Within ML-r²SCAN, an amorphous SiO2–HfO2 dielectric stack incorporating a layer of Be–Ge–O with cation fractions of 50% Be and 50% Ge (remark: a learned potential made the glass; this method failed a lab check; the HfO2 is largely crystalline) is found to have a threshold shift of 0.09 V.
Within ML-r²SCAN, an amorphous SiO2–HfO2 dielectric stack incorporating a layer of Dy–Lu–O with cation fractions of 75% Dy and 25% Lu (remark: a learned potential made the glass; this method failed a lab check; the HfO2 is largely crystalline) is found to have a threshold shift of -0.35 V.
an amorphous SiO2–HfO2 dielectric stack incorporating a layer of Ra–Ca–O with cation fractions of 50% Ra and 50% Ca was studied in ML-r²SCAN (remark: a learned potential made the glass; this method failed a lab check; the HfO2 is largely crystalline), where its threshold shift equals -1.06 V.
Within ML-r²SCAN, an amorphous SiO2–HfO2 dielectric stack incorporating a layer of Ga–Rb–O with cation fractions of 50% Ga and 50% Rb (remark: a learned potential made the glass; this method failed a lab check; the HfO2 is largely crystalline) is found to have a threshold shift of -1.01 V.
Within ML-r²SCAN, amorphous SiO2/HfO2 with an oxide layer of 50% Li and 50% Ta (remark: a learned potential made the glass; this method failed a lab check; the HfO2 is largely crystalline) is found to have a threshold shift of -0.63 V.
Within ML-r²SCAN, an amorphous SiO2–HfO2 dielectric stack incorporating a layer of Ni–Ga–O with cation fractions of 75% Ni and 25% Ga (remark: a learned potential made the glass; this method failed a lab check; the HfO2 is largely crystalline) is found to have a threshold shift of -0.24 V.
Within ML-r²SCAN, an amorphous SiO2–HfO2 dielectric stack incorporating a layer of Gd–Tc–O with cation fractions of 75% Gd and 25% Tc (remark: a learned potential made the glass; this method failed a lab check; the HfO2 is largely crystalline) is found to have a threshold shift of -0.37 V.
Within ML-r²SCAN, amorphous SiO2/HfO2 with an oxide layer of 75% Gd and 25% U (remark: a learned potential made the glass; this method failed a lab check; the HfO2 is largely crystalline) is found to have a threshold shift of -0.31 V.
Within ML-r²SCAN, amorphous SiO2/HfO2 with an oxide layer of 50% Lu and 50% Ho (remark: a learned potential made the glass; this method failed a lab check; the HfO2 is largely crystalline) is found to have a threshold shift of -0.29 V.
an amorphous SiO2–HfO2 dielectric stack incorporating a layer of P–V–O with cation fractions of 75% P and 25% V was studied in ML-r²SCAN (remark: a learned potential made the glass; this method failed a lab check; the HfO2 is largely crystalline), where its threshold shift equals -0.46 V.
Within ML-r²SCAN, the amorphous SiO2/HfO2 interface modified by a layer of gallium oxide (remark: a learned potential made the glass; this method failed a lab check; the HfO2 is largely crystalline) is found to have a threshold shift of 0.13 V.
amorphous SiO2/HfO2 with an oxide layer of 50% Gd and 50% Ho was studied in ML-r²SCAN (remark: a learned potential made the glass; this method failed a lab check; the HfO2 is largely crystalline), where its threshold shift equals -0.39 V.
Within ML-r²SCAN, amorphous SiO2/HfO2 with an oxide layer of 75% Nb and 25% Ag (remark: a learned potential made the glass; this method failed a lab check; the HfO2 is largely crystalline) is found to have a threshold shift of -0.44 V.
amorphous SiO2/HfO2 with an oxide layer of Al, at 10.9×10¹⁴ cations/cm² was studied in ML-r²SCAN (remark: a learned potential made the glass; this method failed a lab check; the HfO2 is largely crystalline), where its threshold shift equals 0.20 V.
Within ML-r²SCAN, an amorphous SiO2–HfO2 dielectric stack incorporating a layer of Mo–Th–O with cation fractions of 75% Mo and 25% Th (remark: a learned potential made the glass; this method failed a lab check; the HfO2 is largely crystalline) is found to have a threshold shift of -0.26 V.
Within ML-r²SCAN, an amorphous SiO2–HfO2 dielectric stack incorporating a layer of Ti–Bi–O with cation fractions of 75% Ti and 25% Bi (remark: a learned potential made the glass; this method failed a lab check; the HfO2 is largely crystalline) is found to have a threshold shift of -0.26 V.
Within ML-r²SCAN, the amorphous SiO2/HfO2 interface modified by a layer of terbium oxide (remark: a learned potential made the glass; this method failed a lab check; the HfO2 is largely crystalline) is found to have a threshold shift of -0.41 V.
Within ML-r²SCAN, an amorphous SiO2–HfO2 dielectric stack incorporating a layer of U–Tl–O with cation fractions of 75% U and 25% Tl (remark: a learned potential made the glass; this method failed a lab check; the HfO2 is largely crystalline) is found to have a threshold shift of -0.40 V.
Within ML-r²SCAN, an amorphous SiO2–HfO2 dielectric stack incorporating a layer of Ta–Y–O with cation fractions of 50% Ta and 50% Y (remark: a learned potential made the glass; this method failed a lab check; the HfO2 is largely crystalline) is found to have a threshold shift of -0.19 V.
Within ML-r²SCAN, an amorphous SiO2–HfO2 dielectric stack incorporating a layer of Zr–Po–O with cation fractions of 75% Zr and 25% Po (remark: a learned potential made the glass; this method failed a lab check; the HfO2 is largely crystalline) is found to have a threshold shift of -0.53 V.
amorphous SiO2/HfO2 with an oxide layer of 75% Ge and 25% Ac was studied in ML-r²SCAN (remark: a learned potential made the glass; this method failed a lab check; the HfO2 is largely crystalline), where its threshold shift equals -0.25 V.
an amorphous SiO2–HfO2 dielectric stack incorporating a layer of W–Yb–O with cation fractions of 50% W and 50% Yb was studied in ML-r²SCAN (remark: a learned potential made the glass; this method failed a lab check; the HfO2 is largely crystalline), where its threshold shift equals -0.10 V.
an amorphous SiO2–HfO2 dielectric stack incorporating a layer of Zr–Ti–O with cation fractions of 75% Zr and 25% Ti was studied in ML-r²SCAN (remark: a learned potential made the glass; this method failed a lab check; the HfO2 is largely crystalline), where its threshold shift equals -0.06 V.
an amorphous SiO2–HfO2 dielectric stack incorporating a layer of Sr–Zr–O with cation fractions of 75% Sr and 25% Zr was studied in ML-r²SCAN (remark: a learned potential made the glass; this method failed a lab check; the HfO2 is largely crystalline), where its threshold shift equals -0.95 V.